Formula; Symmetry; Theory; Enthalpy of formation [eV/atom]
BaMg2OsH8; P42/mmc, #131; ML-DFT-r2SCAN; -0.48
Ba3PdBi3; C2/m, #12; ML-r2SCAN+rVV10; -0.96